At the ML-HSE06 level, Sr$_{2}$WO$_{4}$ (strontium tungsten oxide) [Fd$\bar{3}$m] shows an estimated VBM–CBM gap of 1.52 eV.
According to ML-r²SCAN with HSE06 band edges, the S self-interstitial in magnesium thioaluminate [Cmcm] (remark: further charges may be stable) has a (0/−1) charge transition level above the VBM of 2.38 eV.
At the ML-r2SCAN level, MoC on amorphous Al2O3 (remark: a learned potential made the glass; this method failed a lab check) shows a gate electrode EWF of 4.07 eV.
At the ML-r2SCAN level, a (011) slab of intermetallic CaIr$_{9}$Hg$_{2}$ [Fmmm] shows a work function φ of 4.46 eV.
According to ML-HSE06+SOC, InAs/In$_{0.125}$Al$_{0.875}$P$_{0.5625}$Sb$_{0.4375}$ (substrate: GaSb(001)) (remark: this method failed a lab check) has a CBO (second layer relative to the first layer) of 0.86 eV.
According to ML-r2SCAN, Sn$_{2}$Sb$_{2}$As$_{3}$Pd$_{2}$ [Pmmn] has a bulk modulus B of 81 GPa.
At the ML model of a dielectric-dependent hybrid+SOC level, β-AlGa$_{0.75}$In$_{0.25}$O$_{3}$/β-Al$_{1.25}$In$_{0.25}$Ga$_{0.5}$O$_{3}$ (substrate: β-Ga$_{2}$O$_{3}$(010)) (remark: this method failed a lab check) shows a CBO (second layer relative to the first layer) of 0.13 eV.
According to ML-r²SCAN+rVV10, the Al(111)/1L SnS$_{2}$ junction has an unrelaxed W$_{sep}$ of 6.66 J/m².